# Properties predicted by machine learning for known or invented materials

[ML-DFT (r2SCAN)] non-crystalline Fe–Ta–B–C (45 at.% Fe, 5 at.% Ta, 46 at.% B and 4 at.% C) (remark: a learned potential made the glass; the modulus is about 15% above a fully relaxed glass's): Young's modulus = 238 GPa
[ML-DFT (r2SCAN)] orthorhombic La2TiO5: static permittivity = 25.0
[ML-r2SCAN+rVV10] SnSiF6 (02-21) (space group R-3m): ionization energy = 8.53 eV
[ML-DFT (r2SCAN)] non-crystalline SiAlOx (Si:Al = 56:44) (remark: a learned potential made the glass): formation energy = -2.98 eV/atom
[ML-DFT (r2SCAN)] SrY2F8 (013) (space group I222): ionization energy = 8.71 eV
[ML-r2SCAN+rVV10] amorphous Si52Ge19S20Te9 (remark: a learned potential made the glass): Young's modulus = 63 GPa
[ML-hybrid DFT (HSE06)] Ga3ScN4 (space group Cmc2_1): energy of formation = -0.80 eV/atom
[ML-r2SCAN with hybrid band edges] a-Ga0.7Y0.3O1.5/Ge interface (remark: a learned potential made the glass; this method failed a lab check): electron barrier = 1.09 eV
[ML-hybrid DFT (HSE06)] AgCd2GaSe4 (space group I-42m), In(Cd) center (remark: further charges may be stable): transition level above valence band (+1/0) = 1.44 eV
[ML-DFT (r2SCAN)] MoNiGe (space group P-62m), single Mo ↔ Ni site swap, charge: 0: energy to exchange two nearby atoms = 1.32 eV
[ML-r2SCAN+rVV10] MgLaInS4 (210) (space group P-4m2): surface energy = 0.75 J/m2
[ML-r2SCAN with HSE06 band edges] Ca3MoN3 (space group Cmcm), S(N) center (remark: further charges may be stable): transition level above valence band (+1/0) = 0.64 eV
[ML-HSE06 + spin-orbit coupling] In0.25Al0.125Ga0.625As/AlxGa1−xAs (x = 0.875), coherently strained to (001)-oriented GaP (remark: this method failed a lab check): electron barrier from the first layer into the second = -0.15 eV
[ML-DFT (r2SCAN)] Mo5SiAs2 (space group I4/mcm): bulk modulus = 226 GPa
[ML-r2SCAN+rVV10] amorphous N78Mg22 oxynitride with 19% N (remark: a learned potential made the glass): density = 3.25 g/cm³
[ML-r2SCAN with HSE06 band edges] Ca3AlP3 (space group Pnma), P(Al) center (remark: further charges may be stable): transition level above valence band (0/-1) = 1.34 eV